According to ML-r2SCAN meta-GGA, the (10-10) facet of Fe2Co2IrPt intermetallic (P63/mmc) has a surface energy per unit area of 2.20 J m⁻². According to ML-r2SCAN+rVV10, a-Te0.7Ag0.16Al0.1Se0.04 (remark: a learned potential made the glass) has a formation energy relative to the pure elements of -0.06 eV per atom. According to ML-r2SCAN meta-GGA, Ca4MgGa (Pm) has an estimated bandgap of 0.00 eV. According to ML-r2SCAN meta-GGA, LaCo intermetallic (Pm-3m) has a ΔEf of 0.13 eV per atom. At the ML-r2SCAN meta-GGA level, WTc3C2 (tungsten technetium carbide) (P63/mmc) shows a bulk modulus B0 of 360 GPa. At the ML-r2SCAN meta-GGA level, Rb3Pa2NpO9 (P-3m1) shows a hole mass of 8.6 m₀. According to ML-r2SCAN on a learned potential's paths, interstitial Ag diffusion in AgZn2GaO4 (silver zinc gallium oxide) (I-42m) (ion charge: 1, path: the easiest) has an Em of 0.04 eV. At the ML-r2SCAN meta-GGA level, the (11-20) facet of TaNb3Zn8 intermetallic (P3m1) shows a surface energy per unit area of 2.07 J m⁻². According to ML-r2SCAN+rVV10, ScZrPo3 (Pm) has a ΔEf of -0.92 eV per atom. According to ML-r2SCAN+U, the (110) facet of Li6NiF8 (lithium nickel fluoride) (Fm-3m) has an IP of 6.72 eV. At the ML-HSE06 hybrid DFT level, a-S0.59Ge0.28Se0.13 (remark: a learned potential made the glass) shows an estimated bandgap energy with band tails omitted of 2.96 eV. At the ML-r2SCAN meta-GGA level, Ga6GeTeSe10 (P2/c) (at 300 K) shows a lattice thermal conductivity without isotope scattering of 1.57 W m⁻¹ K⁻¹.